Rough figures, taken from calculations and perturbed at random

Task: estimate the approximate HSE06 result for a beryllium divacancy (VBe–VBe) in bromellite (BeO) (remark: v_Be–v_Be can rearrange into a lower defect).
Answer: binding energy (positive if they attract) (between neutral defects) 0.91 eV

Q: What does approximate HSE06 give for a Si–Al defect pair (SiHf–AlSi) in zircon-type HfSiO<sub>4</sub> (remark: Al_Si–Si_Hf can rearrange into a lower defect)?
A: The transition level above valence band (-2/-3) is 6.06 eV.

Task: estimate the approximate HSE06 result for a vacancy of Si next to interstitial H in diamond cubic Si [Fd-3m].
Answer: binding energy (positive if they attract) (v_Si(0) + H_i(+1) → v_Si–H_i(+1)) 1.6 eV

Q: What does approximate HSE06 give for an Y–W defect pair (YZr–WHf) in ordered Hf<sub>0.5</sub>Zr<sub>0.5</sub>O<sub>2</sub> [Pc, no. 7] (alloy with ordered site occupancy)?
A: The transition level above valence band (+1/0) is 3.25 eV.

Task: estimate the approximate HSE06 result for N on O's site next to Y on Zr's site in monoclinic ZrO2 [P21/c] (remark: N_O–Y_Zr(+6) has rearranged away from the named sites; the host may rearrange around N_O–Y_Zr(+6); N_O–Y_Zr(+6) may not be converged).
Answer: transition level below conduction band (+6/+4) 4.81 eV

Q: What does approximate HSE06 give for a Be–Be defect pair (BeGa–BeGa) in β-Ga<sub>2</sub>O<sub>3</sub> (remark: the host may rearrange around Be_Ga–Be_Ga(+1))?
A: The transition level above valence band (+1/0) is 1.56 eV.

Q: What does approximate HSE06 give for a Te–S defect pair (TeAs–SAs) in cubic GaAs?
A: The binding energy (positive if they attract) (Fermi level at the valence band's top) is -0.32 eV.

Q: What does approximate HSE06 give for a Ga–C defect pair (GaAl–CO) in corundum (Al<sub>2</sub>O<sub>3</sub>)?
A: The binding energy (positive if they attract) (between neutral defects) is 0.19 eV.

Q: What does approximate r2SCAN give for vanadium migration by the interstitial mechanism in C [Fd-3m] (diamond-cubic, charge +1)?
A: The migration barrier (in all three dimensions) is 3.17 eV.

Task: estimate the approximate HSE06 result for F on O's site in rutile TiO2 [P42/mnm] (remark: sensitive to the host's soft mode).
Answer: transition level above valence band (+1/0) 2.55 eV

Q: What does approximate HSE06 give for Be on Al's site next to C on N's site in wurtzite AlN [P63mc] (remark: Be_Al–C_N(+6) can rearrange into a lower defect; Be_Al–C_N(+6) may not be converged; C_N(+5) may not be converged)?
A: The binding energy (positive if they attract) (Be_Al(0) + C_N(+5) + h⁺ → Be_Al–C_N(+6)) is 4.06 eV.

Task: estimate the approximate HSE06 result for a Ti–Mg defect pair (TiHf–MgHf) in ferroelectric orthorhombic HfO<sub>2</sub>.
Answer: transition level above valence band (-2/-3) 4.19 eV

Task: estimate the approximate r2SCAN result for diffusion of Co-site Cu via Co vacancies in hcp Co.
Answer: migration barrier (in all three dimensions) 1.64 eV

Task: estimate the approximate HSE06 result for interstitial F next to interstitial H in InGaZnO4 [P2/m] (an ordered alloy) (remark: F_i can rearrange into a lower defect).
Answer: binding energy (positive if they attract) (Fermi level at mid-gap) 0.74 eV

Task: estimate the approximate HSE06 result for a S-on-O substitution (SO) in bixbyite In<sub>2</sub>O<sub>3</sub> [Ia-3, no. 206] (remark: the host may rearrange around S_O(+4); S_O(+4) may not be converged).
Answer: transition level above valence band (+4/+2) 0.56 eV

Q: What does approximate HSE06 give for C on Si's site next to C on Si's site in 3C-SiC [F-43m]?
A: The binding energy (positive if they attract) (C_Si(0) + C_Si(0) + h⁺ → C_Si–C_Si(+1)) is 0.44 eV.